Estimates, from a fitted model

# ML-estimated dielectric constant; ML-estimated bulk modulus [gigapascals]; ML-estimated fundamental gap [electron-volts]; ML-estimated melting point [K]
Ba2NdVO6 | 21.1, 90, 3.09, 2075
MnP2 | 27.5, 140, 0.38, 1405
ZrV2NiO8 | 12.5, 110, 2.06, 1582
Cd0.97Bi0.03S | 9.4, 60, 2.39, 1586
Na2.88K0.12VO4 | 7.2, 47, 3.66, 1178
NiS1.12Se0.88 | 14.1, 80, 0.27, 1090
NbZnHO4 | 14.5, 120, 3.74, 1257
K6V2Co3W3O20 | 10.2, 63, 2.11, 1265
monoclinic Na2ZnH4(SO5)2 (P21/c) | 6.8, 40, 6.45, 728
Er0.25Y0.75F3 | 9.1, 100, 10.05, 1389
AuI3 | 8.3, 13, 1.00, 504
Ca4YBi3O10 | 20.9, 67, 3.36, 1510
O6PbSiTe | 19.9, 120, 3.97, 1415
trigonal RuSiPbO6 (P312) | 23.8, 110, 1.17, 1241
RbAl(WO4)2 | 6.4, 39, 4.76, 1373
cubic NaZnI3 (Pm-3m) | 7.7, 13, 3.66, 582
orthorhombic Gd0.87Bi0.13FeO3 (Pnma) | 31.7, 180, 2.09, 1901
BaNb2Bi2O9 | 180, 90, 3.39, 1533
triclinic Nd2MgSnO6 (P-1) | 17.5, 150, 4.75, 2240
NaSrVO4 | 10.0, 63, 3.67, 1490
Sr3Ca0.8Mg0.2Nb2O9 | 36.0, 130, 3.86, 2120
tetragonal TaZnHO4 (P4322) | 14.8, 130, 4.13, 1339
KZnCl3 | 7.1, 17, 6.01, 582
Zr3SnO8 (Pbcn) | 21.5, 180, 4.93, 2309
Ba4Co3PdO8 | 14.7, 90, 1.41, 1643
F4Mn | 5.5, 19, 2.61, 527
HgSbNO2 | 13.0, 40, 2.53, 866
Nd5As2IO10 | 14.9, 90, 3.29, 1803
LiMg0.91Zn0.09PO4 | 7.2, 100, 7.98, 1466
LaHfTaO6 | 35.8, 150, 4.33, 2405
Ba2AlSbO6 | 15.2, 170, 3.82, 2020
SrLi2P2O7 | 7.3, 55, 7.65, 1320